# Machine-learning estimates (not simulated directly)

We ran ML-r2SCAN+rVV10 on bilayer CrSe3 (remark: this method failed a lab check) and found that its reversible work of separation per unit interface area is 0.37 J/m2.

We ran ML-r2SCAN+rVV10 on NbTe4I (2L) (remark: this method failed a lab check) and found that its reversible work of separation per unit interface area is 0.28 J/m2.

We ran ML-r2SCAN+rVV10 on MnReTe4 (2L) (remark: this method failed a lab check) and found that its reversible work of separation per unit interface area is 0.36 J/m2.

When ZrSnS4 (2L) is calculated with ML-r2SCAN+rVV10 (remark: this method failed a lab check), the reversible work of separation per unit interface area is 0.26 J/m2.